A fitted model's guesses for possibly hypothetical materials.

We ran ML-r2SCAN+rVV10 on PH19C12O4 [P21] and found that its E_f is -0.33 eV atom⁻¹.
When triclinic Mg2Sc2HgTe6 [No. 1] is calculated with ML-r2SCAN, the optical dielectric constant is 8.5.
When the Ca2N/monolayer phosphorene contact is calculated with ML-r2SCAN+rVV10 with HSE06 band edges (remark: this method failed a lab check), the n-SBH is 0.34 eV.
When the junction between Ba0.5Pb0.5Zr0.5Sn0.5O3 and Ca0.5Pb0.5Sn0.5Ti0.5O3, (001) orientation, at the in-plane lattice constant of Ba0.5Pb0.5Zr0.5Sn0.5O3 is calculated with an ML model of a dielectric-dependent hybrid with spin–orbit coupling (remark: this method failed a lab check), the conduction-band edge of the second layer above that of the first layer is -0.71 eV.
We ran an ML model of the study of a defect (r2SCAN, against HSE06's band edges) on interstitial H in Li2BaSe2 [I4/mmm] (remark: further charges may be stable) and found that its mid-gap defect formation energy in the most favourable chemical-potential limit is 1.80 eV.
When monoclinic As2Te3(100)/tetragonal SnO2(101), coincidence cell 2 is calculated with ML-r2SCAN+rVV10 (remark: this method failed a lab check), the work per unit area to separate the interface into two free surfaces is 0.46 J/m^2.
When monoclinic Ta6Pt5Ni [No. 12] is calculated with ML-r2SCAN, the estimated E_gap is 0.00 eV.
We ran ML-r2SCAN on Lu5Si3 on Si(001), with segregated Te and found that its interfacial energy γ is 0.70 J/m^2.
We ran ML-r2SCAN on hexagonal BaCo8 [No. 191] and found that its compression modulus is 109 GPa.
We ran ML-HSE06 on a F vacancy defect in orthorhombic SrZrF6 [No. 67] (remark: further charges may be stable) and found that its acceptor ionization energy (0/1-) is 8.31 eV.
We ran ML-HSE06 with spin–orbit coupling on Ge/In0.1875Al0.8125As0.9375Sb0.0625 on In0.3125Al0.6875P(110) (remark: this method failed a lab check) and found that its conduction-band edge of the second layer above that of the first layer is -0.16 eV.
We ran ML-HSE06 on monoclinic LaTaO4 [No. 15] and found that its static dielectric constant κ is 22.2.
When I4/mmm TiAl3(101) on Pnma Sb2S3(100) is calculated with ML-r2SCAN+rVV10 with HSE06 band edges (remark: this method failed a lab check), the n-SBH is 0.70 eV.
When the cubic CoSi(100)/β-YSF(10-10) interface is calculated with ML-r2SCAN+rVV10 with HSE06 band edges (remark: this method failed a lab check), the n-SBH is 0.89 eV.
We ran ML-r2SCAN on Ca2AgScSe4 [P2/m] and found that its average electron effective mass is 0.64 mₑ.
We ran an ML model of a learned potential on GaGeSb glass (atomic ratio Ga:Ge:Sb = 4:43:53) and found that its density is 5.46 g/cm³.
When tetragonal Ba2In4Ga3Ge [No. 115] is calculated with ML-r2SCAN, the E_f is -0.44 eV atom⁻¹.
When In0.875Ga0.125As/In0.375Al0.625As0.6875Sb0.3125 on InP(001) is calculated with ML-HSE06 with spin–orbit coupling (remark: this method failed a lab check), the valence-band edge of the first layer above that of the second layer is -0.01 eV.
We ran ML-r2SCAN+rVV10 on rhombohedral Sc3CF3 [No. 148] and found that its E_f is -2.72 eV atom⁻¹.
We ran ML-HSE06 with spin–orbit coupling on the junction between Al0.1875Ga0.8125As0.25P0.75 and InGaP (In content 37.5%), (110) orientation, at the in-plane lattice constant of GaAs (remark: this method failed a lab check) and found that its valence-band edge of the first layer above that of the second layer is 0.10 eV.
We ran ML-r2SCAN on a crystalline NbZrN2/a-HfSiO4 gate stack (remark: a learned potential made the glass) and found that its rigid work of separation is 1.03 J/m^2.
When SiN:H glass (83 at.% Si, 8 at.% N and 9 at.% H, mass density 2.437 g cm⁻³) is calculated with ML-r2SCAN+rVV10 (remark: a learned potential made the glass), the Young modulus is 119 GPa.
We ran ML-r2SCAN+U on orthorhombic CeSbO3 [No. 62] and found that its shear modulus G is 39.2 GPa.
When the (001) surface of BaSr3NbAlO8 [P-1] is calculated with ML-r2SCAN, the ionization potential is 3.84 eV.